Machine-learning estimates, not calculations

crystal & theory & remark & work of separation (WoS) [J m-2] \\
\hline
P63/mmc Zr3Al3C5(0001) on P-421c Pd4S(100) & estimated r²SCAN+rVV10 & - & 3.95 \\
Ta (110) (Im-3m) on Ta2B (001) (I4/mcm) & estimated r²SCAN+rVV10 & - & 5.34 \\
Sb2S3 (101) (Pnma) on SrTiO3 (110) (Pm-3m) & estimated r²SCAN+rVV10 & - & 0.6 \\
Im-3m Fe(100) on R-3m PdCoO2(01-15) & estimated r²SCAN+rVV10 & - & 3.13 \\
MnSb (10-11) (P6_3/mmc) on Ni3Sn4 (100) (C2/m) & estimated r²SCAN+rVV10 & - & 2.47 \\
TeO2 (100) (P4_12_12) on La2O3 (01-11) (P-3m1) & estimated r²SCAN+rVV10 & - & 0.77 \\
I4/m Nb4N5(100) on P63/mmc Zr(10-10) & estimated r²SCAN+rVV10 & - & 3.8 \\
SrAl4O7 (100) (C2/c) on InSe (0001) (R3m) & estimated r²SCAN+rVV10 & - & 0.31 \\
Ti5Si4 (100) (P4_12_12) on Ti3B4 (001) (Immm) & estimated r²SCAN+rVV10 & - & 3.31 \\
Pm-3m ThRh3(100) on P63/mmc Hf2S(0001) & estimated r²SCAN+rVV10 & - & 6.28 \\
SrSn2As2 (0001) (R-3m) on GeS (001) (Pnma) & estimated r²SCAN+rVV10 & this method failed a lab check: work of separation & 0.37 \\
Co2FeAl (111) (Fm-3m) on Ni3Si (110) (Pm-3m) & estimated r²SCAN+rVV10 & - & 5.21 \\